Estimated by a model fitted to DFT

MgPd(110) [Pm-3m] with a TiSi(110) [Pnma] overlayer by surrogate r2SCAN+rVV10 → work of separation 2.4 J/m²
Fmmm Rb2P3(111) on R3c Ag3AsS3(11-20) by surrogate r2SCAN+rVV10 → work of separation 0.8 J/m²
BeAl2O4(100) [Pnma] with a Fe(100) [Im-3m] overlayer by surrogate r2SCAN+rVV10 (remark: this method failed a lab check: work of separation) → work of separation 1.8 J/m²
CsBr(100) [Pm-3m] with a CuGaO2(01-12) [R-3m] overlayer by surrogate r2SCAN+rVV10 → work of separation 0.5 J/m²
W(110)/MgTiO3(0001) interface by surrogate r2SCAN+rVV10 (remark: this method failed a lab check: a work of adhesion's change between two substrates) → work of separation 1.4 J/m²
Al3Sc(111)/TiAl-ended Ti3AlN(001) interface by surrogate r2SCAN+rVV10 (remark: this method has passed no lab check, and failed one on pairs that react) → work of separation 2.5 J/m²
PbTe(110) [Fm-3m] with a NbC(100) [Fm-3m] overlayer by surrogate r2SCAN+rVV10 (remark: this method failed a lab check: work of separation) → work of separation 0.9 J/m²
Nb4N5(100) [I4/m] with an In(110) [I4/mmm] overlayer by surrogate r2SCAN+rVV10 → work of separation 1.3 J/m²